Machine-learning estimates, not calculations

In2S3(001) (I41/amd)/AgTcO4(001) (I41/a) was studied in ML-r²SCAN+rVV10, where its work of separation equals 0.57 J/m².
Within ML-r²SCAN+rVV10, NaAlF4(010) (Cmcm)/ScNbO4(110) (P2/c) is found to have a work of separation of 1.12 J/m².